ML estimates for real and hypothetical materials

| crystal | space group | system | functional | remark | result |
|---|---|---|---|---|---|
| film of α-SnWO<sub>4</sub>(010) on fcc Cu(111) | - | - | ML-r2SCAN+rVV10 | this method failed a lab check | ideal work of separation 0.96 J m⁻² |
| SbO<sub>2</sub>N<sub>3</sub> | Cmcm, #63 | (132)-oriented surface, from the bulk band edges | ML-HSE06 hybrid DFT | - | VBM depth below vacuum 6.85 eV |
| Sc<sub>2</sub>O<sub>3</sub>-Y<sub>2</sub>O<sub>3</sub>-SiO<sub>2</sub>-Al<sub>2</sub>O<sub>3</sub> glass (molar ratio 42.2:21.6:27.6:8.6) | - | - | ML-r2SCAN meta-GGA | a learned potential made the glass | predicted E<sub>g</sub> (with band tails) 4.25 eV |
| Sr<sub>3</sub>Ge<sub>2</sub>Se<sub>2</sub> | Amm2, #38 | neutral Se vacancy, Se-rich | ML-r2SCAN+rVV10 | - | formation energy 4.54 eV |
| KOCN | Pbcm, #57 | (100)-oriented surface | ML-r2SCAN meta-GGA | - | γ<sub>surf</sub> 0.21 J m⁻² |
| Ag<sub>8</sub>Ga<sub>7</sub>ScTe<sub>8</sub>Se<sub>8</sub> | P1, #1 | - | ML-HSEsol | - | predicted E<sub>gap</sub> 1.51 eV |
| film of cubic Li<sub>2</sub>S(110) on orthorhombic SiS<sub>2</sub>(100) | - | - | ML-r2SCAN+rVV10 | this method failed a lab check | ideal work of separation 0.19 J m⁻² |
| Sc<sub>3</sub>Ca | P4<sub>2</sub>/n, #86 | (411)-oriented surface | ML-r2SCAN meta-GGA | - | vacuum work function 3.08 eV |
| Zr<sub>2</sub>Si/BAs(001) interface | - | - | ML-r2SCAN meta-GGA | - | interfacial energy γ 0.63 J m⁻² |
| crystalline TlVC2 on HfSiO4 | - | - | ML-r2SCAN meta-GGA | a learned potential made the glass | unrelaxed W<sub>sep</sub> 0.75 J m⁻² |
| MgTiN<sub>2</sub> | P6<sub>3</sub>/mmc, #194 | (10-12)-oriented surface, from the bulk band edges | ML-HSE06 hybrid DFT | - | VBM depth below vacuum 4.70 eV |
| La<sub>2</sub>O<sub>3</sub>-Al<sub>2</sub>O<sub>3</sub>-SiO<sub>2</sub> glass (molar ratio 38.8:33.6:27.6) | - | - | ML-HSE06 hybrid DFT | a learned potential made the glass | predicted E<sub>g</sub> (with band tails) 5.36 eV |
| ZrO<sub>2</sub>-SiO<sub>2</sub>-SrO glass (molar ratio 87:10:3) | - | - | ML-r2SCAN with HSE06's shift | a learned potential made the glass; this method failed a lab check | predicted E<sub>g</sub> (Tauc) 5.17 eV |
| Al<sub>0.87</sub>Sc<sub>0.13</sub>O<sub>1.13</sub>N<sub>0.25</sub> glass | - | - | ML-r2SCAN meta-GGA | a learned potential made the glass | DC dielectric constant 10.2 |
| Si-terminated La<sub>2</sub>SiO<sub>5</sub>(010) covered by Li(110) | - | - | ML-r2SCAN+rVV10 | this method failed a lab check | ideal work of separation 0.96 J m⁻² |
| 1L-ZrS<sub>3</sub> contacted by Ru(0001) | - | - | ML-r2SCAN+rVV10 | - | unrelaxed work of adhesion 2.99 J m⁻² |